Task: estimate the ML-r2SCAN meta-GGA result for tetragonal Sc<sub>3</sub>Ni<sub>3</sub>PRh<sub>3</sub> (P4mm).
Answer: shear modulus 67 GPa

Q: What does ML-r2SCAN meta-GGA give for Fe<sub>0.6</sub>B<sub>0.33</sub>Bi<sub>0.07</sub> metallic glass (remark: a learned potential made the glass)?
A: The formation energy is 0.09 eV/atom.

Q: What does ML-r2SCAN+rVV10 give for triclinic C<sub>4</sub>H<sub>14</sub>F<sub>2</sub>N<sub>2</sub>O<sub>10</sub>P<sub>2</sub>Nb<sub>2</sub> (100) (P-1) (from the bulk band edges)?
A: The ionization energy is 6.89 eV.

Task: estimate the ML-r2SCAN+rVV10 result for the β-NaFeO2-structured LiGaO<sub>2</sub> (100)–Au (001) interface (remark: this method failed a lab check).
Answer: work of separation 1.33 J/m²

Task: estimate the ML-RPBE result for orthorhombic Tl<sub>2</sub>Sb<sub>2</sub>ZrTe<sub>4</sub> (010) (C222).
Answer: adsorption energy of C by RPBE 4.68 eV

Q: What does ML-HSE06 hybrid DFT give for CeMgPH (P-3m1)?
A: The estimated band gap is 0.77 eV.

Task: estimate the ML-r2SCAN+rVV10 result for CH5PO3N2 (P-1).
Answer: formation energy -0.96 eV/atom

Task: estimate the ML-r2SCAN meta-GGA result for Sb deposited on diamond (111).
Answer: interface energy 3.44 J/m²